Machine-learning estimates, not calculations

At the ML-HSE06 level, a complex of a single Sr atom replacing Hf and substitutional Se on the O site at nearest-neighbour separation in monoclinic HfO2 shows a binding energy of the pair in charge state +2 of 3.04 eV.